Within ML-r2SCAN, Ti2NiGe15Pt10 (space group Pmmn) is found to have a saturation magnetization of 0.01 T.
Within ML-r2SCAN, zinc gallium selenide (ZnGa2Se4) (space group I-4) (at T = 300 K) is found to have a lattice thermal conductivity (kL) of 9 W m-1 K-1.